Approximate values from a learned model for possibly hypothetical materials (not simulated directly)

Task: estimate the ML model of the study of a defect (r2SCAN+rVV10, against HSE06's band edges, with one trapped carrier's self-interaction removed) result for Te-site Si in BaTeI in Immm, no. 71 (remark: further charges may be stable).
Answer: defect formation energy (DFE) with E_F at the center of the band gap, under defect-favoring growth conditions 3.33 eV

Task: estimate the ML-r2SCAN+rVV10 with HSE06 band edges result for Cd-site Mn in Cd3Se2S in Cc, no. 9 (in the growth environment that most promotes this defect) (remark: further charges may be stable).
Answer: defect formation energy with E_F halfway between the VBM and CBM 0.01 eV

Task: estimate the ML model of the study of a defect (r2SCAN, against HSE06's band edges) result for a H interstitial in γ-TaON (remark: further charges may be stable).
Answer: defect formation energy (DFE) with E_F at the center of the band gap, under defect-favoring growth conditions 0.11 eV

Task: estimate the ML-r2SCAN with HSE06 band edges result for Nb on Zr's site in ZrGeO4 in I41/a (in the growth that favours it most) (remark: further charges may be stable).
Answer: defect formation energy with E_F halfway between the VBM and CBM 0.60 eV

Q: What does an ML model of the study of a defect (r2SCAN+rVV10, against HSE06's band edges, with one trapped carrier's self-interaction removed) give for F on O's site in Sn2Ta2O7 in C2/c (remark: further charges may be stable)?
A: The defect formation energy (DFE) with E_F at the center of the band gap, under defect-favoring growth conditions is 0.33 eV.

Task: estimate the ML-r2SCAN with HSE06 band edges result for O-site N in GeSe2O6 in P2_1/c, no. 14 (in the growth environment that most promotes this defect) (remark: further charges may be stable).
Answer: defect formation energy with E_F halfway between the VBM and CBM 3.82 eV

Q: What does ML-r2SCAN with HSE06 band edges give for As-site C in ordered GaAs0.875P0.125 in F-43m, no. 216 (in the growth environment that most promotes this defect) (remark: further charges may be stable)?
A: The defect formation energy with E_F halfway between the VBM and CBM is 1.33 eV.

Q: What does ML-r2SCAN with HSE06 band edges give for As-site Te in CdSiAsP in I2_12_12_1, no. 24 (in the growth environment that most promotes this defect) (remark: further charges may be stable)?
A: The defect formation energy with E_F halfway between the VBM and CBM is 1.01 eV.

Task: estimate the ML-r2SCAN with HSE06 band edges result for La-site Mg in barium lanthanum bismuth oxide (Ba2LaBiO6) in C2/m, no. 12 (in the growth environment that most promotes this defect) (remark: further charges may be stable).
Answer: defect formation energy with E_F halfway between the VBM and CBM 0.86 eV

Task: estimate the ML-r2SCAN+rVV10 with HSE06 band edges result for an Al interstitial in Sc2Mg4TeSe6 in Cm, no. 8 (in the growth environment that most promotes this defect) (remark: further charges may be stable).
Answer: defect formation energy with E_F halfway between the VBM and CBM 1.28 eV

Task: estimate the ML model of the study of a defect (r2SCAN, against HSE06's band edges) result for Nb on Hf's site in HfO2 in Pca21 (remark: further charges may be stable).
Answer: defect formation energy (DFE) with E_F at the center of the band gap, under defect-favoring growth conditions 0.53 eV

Task: estimate the ML-r2SCAN+rVV10 with HSE06 band edges result for Ni on Ge's site in Ag2GeTe2S in Cmc21 (in the growth that favours it most) (remark: further charges may be stable).
Answer: defect formation energy with E_F halfway between the VBM and CBM 1.04 eV